# Predictions of a model fitted to DFT for possibly hypothetical materials (not simulated directly)

According to ML-r2SCAN+rVV10, a-ITZO (Sn:Zn:In = 64:25:11) (remark: a learned potential made the glass) has a formation energy of -1.72 eV atom⁻¹.
According to ML-hybrid DFT (HSE06), Cl substituting for S in TlTaS<sub>3</sub> (No. 62) (remark: further charges may be stable) has a (0/+) level relative to the valence band maximum of 1.06 eV.
According to ML-r2SCAN+rVV10, C13H24OS2 (P21) has an electron band mass of 5.5 m_e.
At the ML-DFT (r2SCAN) level, ordered Ge<sub>0.5</sub>Si<sub>0.5</sub>Se<sub>2</sub> (No. 2) shows an electronic part of the relative permittivity at the r²SCAN level of 5.61.